Surrogate-model predictions

[surrogate r2SCAN+rVV10] Zr₃Te (101)/TaIrTe₄ (001) junction: work of separation per unit area = 1.24 J m-2
[surrogate r2SCAN+rVV10] P4/nmm ZrSiS(001) on Pm-3m ScAl3(100): work of separation per unit area = 1.29 J m-2
[surrogate r2SCAN+rVV10] Fm-3m K2Te(110) on Pnma Sr3SiO(100): work of separation per unit area = 0.43 J m-2
[surrogate r2SCAN+rVV10] VH₂ (110)/W₂B (211) junction: work of separation per unit area = 4.26 J m-2
[surrogate r2SCAN+rVV10] Zr (0001)/Nb₃S₄ (112̄0) junction: work of separation per unit area = 2.84 J m-2
[surrogate r2SCAN+rVV10] HfSi₂ (010)/MgO₂H₂ (0001) junction (remark: this method failed a lab check: work of separation): work of separation per unit area = 0.32 J m-2
[surrogate r2SCAN+rVV10] ThNi₂ (101̄1)/Pd₄S (100) junction: work of separation per unit area = 3.74 J m-2
[surrogate r2SCAN+rVV10] ZrW₂ (111)/Si₂N₂O (100) junction (remark: this method failed a lab check: work of separation): work of separation per unit area = 3.92 J m-2
[surrogate r2SCAN+rVV10] CoAl (111)/ZrTe₂ (0001) junction: work of separation per unit area = 2.32 J m-2
[surrogate r2SCAN+rVV10] orthorhombic perovskite BaTiO₃ (100)/Ca₄P₂O (001) junction: work of separation per unit area = 1.6 J m-2
[surrogate r2SCAN+rVV10] Zr₂Si (001)/Mo₃Si (100) junction: work of separation per unit area = 4.94 J m-2
[surrogate r2SCAN+rVV10] BaBr₂ (100)/PbBr₂ (100) junction: work of separation per unit area = 0.77 J m-2
[surrogate r2SCAN+rVV10] YbIn (100)/PtSn (101̄0) junction: work of separation per unit area = 2.04 J m-2
[surrogate r2SCAN+rVV10] SrCl₂ (111)/MgO (100) junction: work of separation per unit area = 0.24 J m-2
[surrogate r2SCAN+rVV10] Nb₃Si₂ (100)/Mo (100) junction: work of separation per unit area = 5 J m-2
[surrogate r2SCAN+rVV10] MgAu (110)/CrB (111) junction: work of separation per unit area = 2.32 J m-2
[surrogate r2SCAN+rVV10] ε-TaN-type TaN (112̄0)–Al (001) interface (remark: this method has passed no lab check, and failed one on pairs that react): interface separation energy = 2.12 J m-2
[surrogate r2SCAN+rVV10] YP (100)/NbIr (101) junction: work of separation per unit area = 2.42 J m-2
[surrogate r2SCAN+rVV10] Ho (101̄1)/Nb (100) junction: work of separation per unit area = 3.19 J m-2
[surrogate r2SCAN+rVV10] Zn(0001) on MoC(10−11) (tungsten carbide structure) (remark: this method has passed no lab check, and failed one on pairs that react): interface separation energy = 2.48 J m-2
[surrogate r2SCAN+rVV10] Fm-3m Yb(111) on P-6c2 BaTiSi3O9(0001) (remark: this method failed a lab check: work of separation): work of separation per unit area = 1.62 J m-2
[surrogate r2SCAN+rVV10] TaN (112̄0) [P6̄2m]/Mo (110) junction: work of separation per unit area = 3.89 J m-2
[surrogate r2SCAN+rVV10] CoSi (100)/Ti₂InN (0001) junction: work of separation per unit area = 4.62 J m-2
[surrogate r2SCAN+rVV10] Tb (0001)/Y₆WO₁₂ (011̄2) junction (remark: this method failed a lab check: work of separation): work of separation per unit area = 2.26 J m-2
[surrogate r2SCAN+rVV10] IrGe₄ (101̄1)/BP (110) junction (remark: this method failed a lab check: work of separation): work of separation per unit area = 1.77 J m-2
[surrogate r2SCAN+rVV10] NiAs (101̄0)/ScPt (110) junction: work of separation per unit area = 2.07 J m-2
[surrogate r2SCAN+rVV10] TmNiSb (110)/Cu₂ZnGeS₄ (110) junction: work of separation per unit area = 1.66 J m-2
[surrogate r2SCAN+rVV10] BaTiF₆ (112̄0)/OsAl₂ (001) junction: work of separation per unit area = 1.13 J m-2
[surrogate r2SCAN+rVV10] K₂PtS₂ (011)/CaGeN₂ (110) junction: work of separation per unit area = 0.45 J m-2
[surrogate r2SCAN+rVV10] Ni₃P (100)/LaCuO₂ (011̄2) junction (remark: this method failed a lab check: work of separation): work of separation per unit area = 1.34 J m-2
[surrogate r2SCAN+rVV10] P63/mmc Ti2AlN(0001) on P63/mmc Na3P(10-10) (remark: this method failed a lab check: work of separation): work of separation per unit area = 1.51 J m-2
[surrogate r2SCAN+rVV10] CuAl (001)/InN (101̄0) junction (remark: this method failed a lab check: work of separation): work of separation per unit area = 2.28 J m-2